# Machine-learning estimates for known or invented materials (not first-principles results)

With ML-r²SCAN, we obtain for monoclinic B2F2MgO3 (P21) (300 K) an isotopically pure lattice thermal conductivity of 7 W/(m K).

Calculations on BiCuO3 (P21/c) (at 300 K) with ML-r²SCAN yield an isotopically pure lattice thermal conductivity of 3.1 W/(m K).

Calculations on monoclinic strontium manganese pyrophosphate (SrMnP2O7) (P21/c) (300 K) with ML-r2SCAN+U yield an isotopically pure lattice thermal conductivity of 2.0 W/(m K).

With ML-r2SCAN+U, we obtain for monoclinic Al7ClCr3Mo3O18 (C2/c) (300 K) an isotopically pure lattice thermal conductivity of 13 W/(m K).

Calculations on BaGa4O7 (C2/c) (temperature: 300) with ML-r²SCAN yield a mean lattice thermal conductivity with one isotope of each element at 300 K by the Boltzmann equation in r2SCAN of 5 W/(m K).

With ML-r²SCAN, we obtain for monoclinic HgO4TiZn (P21/c) a mean lattice thermal conductivity with one isotope of each element at 300 K by the Boltzmann equation in r2SCAN of 2.2 W/(m K).

Calculations on ZnBe4Se5 (R3m) (at 300 K) with ML-r2SCAN+rVV10 yield an isotopically pure lattice thermal conductivity of 37 W/(m K).

Calculations on orthorhombic lanthanum orthotellurate (La2TeO6) (P212121) (300 K) with ML-r²SCAN yield an isotopically pure lattice thermal conductivity of 3.0 W/(m K).

With ML-r²SCAN, we obtain for trigonal O8SrZn7 (P3m1) (temperature: 300) a mean lattice thermal conductivity with one isotope of each element at 300 K by the Boltzmann equation in r2SCAN of 8 W/(m K).

Calculations on orthorhombic Be8Cd2MgS15Zn4 (Cmc21) with ML-r²SCAN yield a mean lattice thermal conductivity with one isotope of each element at 300 K by the Boltzmann equation in r2SCAN of 10 W/(m K).

With ML-r²SCAN, we obtain for rhombohedral GaMgPS (R3m) (temperature: 300) a mean lattice thermal conductivity with one isotope of each element at 300 K by the Boltzmann equation in r2SCAN of 35 W/(m K).

Calculations on rhombohedral AlAsBeTe (R3m) (300 K) with ML-r²SCAN yield an isotopically pure lattice thermal conductivity of 69 W/(m K).

Calculations on tetragonal O3Sr (P-421m) (300 K) with ML-r2SCAN+rVV10 yield an isotopically pure lattice thermal conductivity of 2.9 W/(m K).

With ML-r²SCAN, we obtain for CaTiO3 (R3m) a mean lattice thermal conductivity with one isotope of each element at 300 K by the Boltzmann equation in r2SCAN of 6 W/(m K).

Calculations on Rb4Zn7Sn6Sb10 (R3c) (temperature: 300) with ML-r²SCAN yield a mean lattice thermal conductivity with one isotope of each element at 300 K by the Boltzmann equation in r2SCAN of 0.5 W/(m K).

With ML-r2SCAN+rVV10, we obtain for monoclinic GeS3Sn (C2/m) (300 K) an isotopically pure lattice thermal conductivity of 1.9 W/(m K).